Estimates for ideal, clean interfaces

estimated r2SCAN+rVV10 predicts that body-centered cubic tungsten(100) on Cu₁₅Si₄(100) has a work of interfacial separation of 4.54 J m-2. estimated r2SCAN+rVV10 predicts that CoPt(101) on barium sulfide (100) (remark: this method failed a lab check: work of separation) has a work of interfacial separation of 1.04 J m-2. estimated r2SCAN+rVV10 gives nickel carbide (112̄3) on argon(110) (remark: this method failed a lab check: work of separation) a work of interfacial separation of 0.2 J m-2. estimated r2SCAN+rVV10 predicts that ruthenium(101̄1) on zinc(0001) has a work of interfacial separation of 3.8 J m-2. estimated r2SCAN+rVV10 predicts that LaPd₃(100) on nickel oxide (100) (remark: this method failed a lab check: work of separation) has a work of interfacial separation of 1.69 J m-2. estimated r2SCAN+rVV10 gives I4/mmm TiAl3(101) on Pnma GeSe(100) (remark: this method failed a lab check: work of separation) a work of interfacial separation of 1.94 J m-2. estimated r2SCAN+rVV10 gives aluminum diboride (0001) on zinc silicon nitride (100) (remark: this method failed a lab check: work of separation) a work of interfacial separation of 2.26 J m-2. estimated r2SCAN+rVV10 predicts that Mg₂NF(001) on cubic cesium lead bromide (100) has a work of interfacial separation of 0.69 J m-2.